Surrogate-model predictions

surrogate HSE06 gives the I_O-N_O complex in HfO2 [Pca21] an energy released by the reaction I_O(+3) + N_O(+3) → I_O–N_O(+6) of 0.18 eV.